Surrogate-model predictions

| Crystal | Space group | System | Method | Remark | Result |
|---|---|---|---|---|---|
| HfO2 | Pca21 | Ti_Hf-W_Hf complex | ML-estimated HSE06 | shallow levels aren't counted | transition level above valence band (-2/-4) 5.24 eV |
| 4H-SiC | - | complex of a Ge_C substitution and W on the Si site | estimated HSE06 | - | binding energy (positive if they attract) (between neutral defects) 0.47 eV |